These calculated values have been blurred a little, so none is exact

When Al occupying one Si site paired with a vacant O site at nearest-neighbour distance in sinoite (Si2N2O) is calculated with approximate HSE06 (remark: at or just beyond a band edge in HSE06), the ε(-1/-2) measured down from the conduction band edge is -0.28 eV. We ran approximate HSE06 on a complex of Sr at a Zr site and a vacancy on the O site in m-ZrO2 and found that its distance of the -1/-2 level below the conduction band is 0.34 eV. We ran approximate HSE06 on the Si_Al-N_i pair in wurtzite AlN and found that its charge transition level (+1/0) below the conduction band minimum is 3.35 eV. When the La_Zr-Sc_Hf complex in HfZrO4 (Pc) (an ordered alloy) is calculated with approximate HSE06, the E_C − ε(0/-2) is 4.56 eV. When the O monovacancy next to Ge on the La sublattice in hexagonal La2O3 is calculated with approximate HSE06, the -1/-3 transition level relative to the CBM (downward) is 1.38 eV. When the N vacancy directly beside substitutional O on the N site in wurtzite GaN is calculated with approximate HSE06, the charge transition level (+4/+2) below the conduction band minimum is 3.13 eV. When a complex of a C_B substitution and an O_N substitution in cubic BN is calculated with approximate HSE06, the charge transition level (+2/+1) below the conduction band minimum is 3.78 eV. We ran approximate HSE06 on a H atom at an interstitial site in cuprite Cu2O (remark: the host may rearrange around H_i(-1)) and found that its CBM-referenced depth of ε(0/-1) is 0.56 eV.